Crystal	Space group	Case	Functional	Remark	Result
Hf6InGaS2	I-4m2	(100) surface	ML-RPBE	-	nitrogen adsorption energy calculated with the RPBE functional -2.6 eV
rhombohedral UCaNa₂S₄	R3̄	-	ML-r²SCAN+rVV10	-	average electron effective mass 7 m₀
bilayer YGeTe3	-	-	ML-r²SCAN+rVV10	this method failed a lab check	work of adhesion 0.27 J m-2
Ni (110)/1L Sb₂Te₃ contact	-	-	ML-r²SCAN+rVV10	-	work of adhesion W_adh for rigid separation 2.8 J m-2
Eu2Mo4O15	P-1	neutral O vacancy, O-rich	ML-r²SCAN	-	formation enthalpy 0.8 eV
P-1 CaGe2O5(100) on Fm-3m Co2FeAl(100), fit 2	-	-	ML-r²SCAN+rVV10	this method failed a lab check	interfacial work of separation 2.3 J m-2
tetragonal SnBaTl₂Se₄	P4̄2₁c	selenium-site bromine (BrSe)	ML-r²SCAN+rVV10 with HSE06 band edges	further charges may be stable	donor level (+1/0) above Ev 1.1 eV
glassy Te₂₉Al₁₉Ge₃₂S₂₀	-	-	ML-HSE06	a learned potential made the glass	estimated band gap excluding tail states 1.8 eV
AuAl₂ (111)/1L MoTe₂ contact	-	-	ML-r²SCAN+rVV10	-	work of adhesion W_adh for rigid separation 0.6 J m-2
BiSe₂ (2L)	-	-	ML-r²SCAN+rVV10	this method failed a lab check	work of adhesion 0.34 J m-2
trigonal Mg₇Y₆Na₅	P3̄m1	-	ML-r²SCAN, quasi-harmonic to first order	-	direction-averaged linear expansion coefficient αL(300 K) computed with the r2SCAN functional 22 ppm/K
orthorhombic NiCuSbSe₃	P2₁2₁2₁	-	ML-r²SCAN	-	ε_elec from r2SCAN 22